Estimated by a model fitted to DFT

rhombohedral Bi(0001)/cubic Co$_2$MnSi(110) interface
functional: surrogate r2SCAN+rVV10
work of separation: 1.3 J/m²